Machine-learning estimates, not calculations

[ML-predicted r2SCAN+rVV10] orthorhombic NiSi (001) with a tetragonal Nb₅Se₄ (100) overlayer: work per unit area to separate the interface into two free surfaces = 1.46 J m⁻²
[ML-predicted r2SCAN+rVV10] orthorhombic OsP₂ (010) with an orthorhombic YSi (010) overlayer (remark: this method failed a lab check: work of separation): work per unit area to separate the interface into two free surfaces = 2.16 J m⁻²
[ML-predicted r2SCAN+rVV10] Ga (010) on Si-terminated Mo₃Si (110) (A15 structure) (remark: this method has passed no lab check, and failed one on pairs that react): reversible work per unit area to separate the interface into two free surfaces = 2.02 J m⁻²
[ML-predicted r2SCAN+rVV10] fluorite-type HgF₂ (100) with a tetragonal SrS₂ (001) overlayer: work per unit area to separate the interface into two free surfaces = 2.45 J m⁻²
[ML-predicted r2SCAN+rVV10] R-3m Bi(0001) on Im-3m Ta(110): work per unit area to separate the interface into two free surfaces = 1.51 J m⁻²
[ML-predicted r2SCAN+rVV10] antiperovskite Ti₃InN (100) with a tetragonal Hf₅Te₄ (110) overlayer: work per unit area to separate the interface into two free surfaces = 1.62 J m⁻²
[ML-predicted r2SCAN+rVV10] Ce(001) on YF3(111) (β-YF3 structure) (remark: this method failed a lab check: a work of adhesion's change between two substrates): reversible work per unit area to separate the interface into two free surfaces = 1.03 J m⁻²
[ML-predicted r2SCAN+rVV10] rhombohedral KErS₂ (101̄1) with a cubic HfC (100) overlayer (remark: this method failed a lab check: work of separation): work per unit area to separate the interface into two free surfaces = 0.5 J m⁻²
[ML-predicted r2SCAN+rVV10] cubic C (111) with a rhombohedral RbPrSe₂ (101̄4) overlayer: work per unit area to separate the interface into two free surfaces = 1.3 J m⁻²
[ML-predicted r2SCAN+rVV10] Fd-3m ZnCr2O4(100) on P4mm BaTiO3(100): work per unit area to separate the interface into two free surfaces = 2.05 J m⁻²
[ML-predicted r2SCAN+rVV10] rhombohedral B (011̄2) with a cubic FeNi₃ (110) overlayer (remark: this method failed a lab check: work of separation): work per unit area to separate the interface into two free surfaces = 4.41 J m⁻²
[ML-predicted r2SCAN+rVV10] hexagonal WN (101̄0) with a hexagonal TaB₂ (101̄1) overlayer: work per unit area to separate the interface into two free surfaces = 1.8 J m⁻²
[ML-predicted r2SCAN+rVV10] tetragonal BaAu₂O₄ (112) with a tetragonal Ta₃B₂ (110) overlayer (remark: this method failed a lab check: work of separation): work per unit area to separate the interface into two free surfaces = 6.88 J m⁻²
[ML-predicted r2SCAN+rVV10] post-perovskite CaPtO₃ (110) with a cubic Cu₃Au (100) overlayer (remark: this method failed a lab check: work of separation): work per unit area to separate the interface into two free surfaces = 2.8 J m⁻²
[ML-predicted r2SCAN+rVV10] Pb (001) on LaScO₃ (100) (orthorhombic perovskite structure) (remark: this method failed a lab check: a work of adhesion's change between two substrates): reversible work per unit area to separate the interface into two free surfaces = 0.57 J m⁻²
[ML-predicted r2SCAN+rVV10] zircon-type HfSiO₄ (110) with a hexagonal NbN (101̄0) overlayer (remark: this method failed a lab check: work of separation): work per unit area to separate the interface into two free surfaces = 1.37 J m⁻²
[ML-predicted r2SCAN+rVV10] orthorhombic Cu₂SnTe₃ (010) with a cubic HfN (100) overlayer: work per unit area to separate the interface into two free surfaces = 1.18 J m⁻²
[ML-predicted r2SCAN+rVV10] fcc Pb (100) with a tetragonal Fe₂B (101) overlayer: work per unit area to separate the interface into two free surfaces = 1.8 J m⁻²
[ML-predicted r2SCAN+rVV10] hexagonal NiSb (101̄1) with a tetragonal TiAl (001) overlayer: work per unit area to separate the interface into two free surfaces = 4.14 J m⁻²
[ML-predicted r2SCAN+rVV10] Nb (110) on Mo₂N (001) (anti-anatase structure) (remark: this method has passed no lab check, and failed one on pairs that react): reversible work per unit area to separate the interface into two free surfaces = 4.13 J m⁻²
[ML-predicted r2SCAN+rVV10] P-3m1 Ta2C(10-10) on P212121 BaGeO3(001) (remark: this method failed a lab check: work of separation): work per unit area to separate the interface into two free surfaces = 1.46 J m⁻²
[ML-predicted r2SCAN+rVV10] cubic Ca (111) with a hexagonal VB₂ (101̄1) overlayer: work per unit area to separate the interface into two free surfaces = 2.28 J m⁻²
[ML-predicted r2SCAN+rVV10] hexagonal ZrNi₃ (101̄0) with a cubic ZrRh₃ (110) overlayer: work per unit area to separate the interface into two free surfaces = 4.36 J m⁻²
[ML-predicted r2SCAN+rVV10] P-3m1 AgScSe2(10-10) on Pnma LaAsTe(001): work per unit area to separate the interface into two free surfaces = 0.71 J m⁻²